Machine-learning estimates, not calculations

ML-estimated HSE06 gives a nearest-neighbor pair of a Fe_i interstitial and substitutional oxygen on the carbon sublattice in 4H-SiC a pair binding energy for a Fermi level at mid-gap of 0.1 eV.
ML-HSE06 gives Ca on Hf's site next to W on Hf's site in polar orthorhombic HfO2 a fixed-charge binding energy (q = +2) of 0.39 eV.